These calculated values have been blurred a little, so none is exact.

For the segregation energy from bulk GaAs for substitutional P on the As site at the AlAs/GaAs(001) interface (areal density 1.56 × 10¹⁴ cm⁻²), the approximate HSE06 value is about -0.1 eV.
Within approximate r²SCAN (VASP, relaxed, cells: 2, spin orbit: False), the electron Schottky barrier shift Δφ$_{Bn}$ for Si-site Sb at the junction of amorphous Co$_{0.50}$Si$_{0.50}$ with Si (sample no. 2, layer 2, site no. 4, local environment: 1 Co, 4 Si) comes to about -0.28 eV.
For a MoSeTe/Mo$_{0.75}$W$_{0.25}$S$_2$ heterobilayer (remark: this method failed a lab check: barrier for holes), we find the approximate r²SCAN+rVV10 with HSE06 band edges barrier height for holes going from Mo$_{0.75}$W$_{0.25}$S$_2$ to MoSeTe to be -1.0 eV.
Approximate HSE06 | Ge on La's site next to interstitial O in hexagonal La2O3 (P-3m1) (remark: some electrons of Ge_La–O_i(-5) may be the host's own; the host may rearrange around Ge_La–O_i(-5)) | metastable (−4/−5) CTL below the CBM | about 1.00 eV
For titanium on the aluminum site neighboring carbon on the aluminum site (Ti$_\text{Al}$–C$_\text{Al}$) in α-alumina (remark: C_Al–Ti_Al(-3) has rearranged away from the named sites; the host may rearrange around C_Al(-3)), the complex binding energy (positive = bound) for C$_\text{Al}^{-3}$ + Ti$_\text{Al}^{0}$ ⇌ (C$_\text{Al}$–Ti$_\text{Al}$)$^{-3}$ at the approximate PBE0 level of theory is 1.74 eV.
For the Ag$_2$BaS$_2$(10-11) [P-3m1]/SrZrO$_3$(100) [Pm-3m] heterojunction, the approximate r²SCAN+rVV10 with HSE06 band edges barrier height for holes going from Ag$_2$BaS$_2$ to SrZrO$_3$ is 1.85 eV.
In this work, the metastable (+6/+5) CTL above the VBM for N on O's site next to Nb on Sn's site in rutile SnO2 (P42/mnm) (remark: N_O–Nb_Sn(+6) may not be converged; the host may rearrange around N_O–Nb_Sn(+6)) at the approximate r2SCAN level is about 0.2 eV.
Here the energy of the highest saddle point for an impurity jump for diffusion of the Ni$_\text{Ag}$-Vac$_\text{Ag}$ complex in fcc silver is given by approximate r2SCAN as about 0.9 eV.
For a silicon vacancy defect neighboring zirconium on the silicon site (Vac$_\text{Si}$–Zr$_\text{Si}$) in quartz (silica) (P3$_2$21) (remark: Zr_Si–v_Si(-2) can rearrange into a lower defect; Zr_Si–v_Si(-2) may not be converged; Zr_Si–v_Si can rearrange into a lower defect), the metastable (−2/−3) CTL below the CBM expected from approximate HSE06 is 1.92 eV.
This section concerns substitutional Pb on Ge or Si sites at the Si/Si$_{0.75}$Ge$_{0.25}$(001) heterointerface (areal density 1.66 × 10¹⁴ cm⁻²) (remark: the alloy is an ordered stand-in), whose energy of transfer from bulk Si$_{0.75}$Ge$_{0.25}$ to bulk silicon in approximate r2SCAN is -0.1 eV.
[approximate r2SCAN] The shift in band alignment of Al$_{0.25}$Ga$_{0.75}$As with respect to GaAs for Cl as an interstitial at the interface of Al0.25Ga0.75As on GaAs(001) (1.56×10¹⁴ per cm²) is 0.02 eV.
The approximate r²SCAN+rVV10 with HSE06 band edges functional places the barrier height for holes going from ZrNBr to HfNI for a HfNI/ZrNBr heterobilayer (remark: this method failed a lab check: barrier for holes) at -2.28 eV.
For Al$_{0.5}$Ga$_{0.5}$As$_{0.0625}$P$_{0.9375}$/In$_{0.3125}$Al$_{0.5}$Ga$_{0.1875}$As on a (001) GaAs substrate, the barrier height for electrons going from Al$_{0.5}$Ga$_{0.5}$As$_{0.0625}$P$_{0.9375}$ to In$_{0.3125}$Al$_{0.5}$Ga$_{0.1875}$As at the approximate HSE06 + spin-orbit coupling level of theory is 0.08 eV.
According to approximate HSE06, the migration energy for two-dimensional diffusion in the (0 0 1) plane for Ta migration by the interstitial mechanism in ZnO (P63mc, wurtzite, charge +5) (remark: In r2SCAN a form with the displaced host atom further from the guest, or the host further rearranged, lies up to 0.8 eV below the lowest compact form) equals 1.55 eV.
Approximate r2SCAN predicts the energy of the highest saddle point for an impurity jump for diffusion of the Al$_\text{Si}$-Vac$_\text{Si}$ complex in 4H-silicon carbide (q = -1, unpaired electrons: 2) to be about 4.1 eV.
The value we adopt for the approximate r2SCAN 3D migration energy E$_m$ (upper bound) of interstitial gold (Au$_\text{i}$) diffusion in zircon-type hafnium silicate (q = -1) is about 0.88 eV.
The approximate r2SCAN number for the E$_m$ (3D) of interstitial molybdenum (Mo$_\text{i}$) diffusion in zinc-blende gallium arsenide (q = 0) (remark: If the spin changes on the way, to 4 unpaired electrons, the barrier in r2SCAN could be as low as 1.26 eV; If the spin changes on the way, to 4 unpaired electrons, the barrier in HSE06 could be as low as 1.27 eV; If the spin changes on the way, to 2 unpaired electrons, the barrier in r2SCAN in the smaller cell could be as low as 1.69 eV) is 1.8 eV.
The short answer is that the approximate r2SCAN shift in band alignment of AlN with respect to GaN for substitutional Sb on the N site at the AlN/GaN(0001) interface (areal density 0.71 × 10¹⁴ cm⁻²) is -0.1 eV.
